Estimates for ideal, clean interfaces

IrGe(001) grown on Pd₂Si(11-21)
functional: surrogate r²SCAN+rVV10
interfacial work of separation: 2.77 J m-2

FeSn(0001) grown on Be(0001)
functional: surrogate r²SCAN+rVV10
interfacial work of separation: 3.51 J m-2

Pd₃P₂S₈(0001) grown on TbPO₄(100)
functional: surrogate r²SCAN+rVV10
interfacial work of separation: 0.21 J m-2

R-3m Sb(0001) on Pnma Ir3Si4(100)
functional: surrogate r²SCAN+rVV10
interfacial work of separation: 1.06 J m-2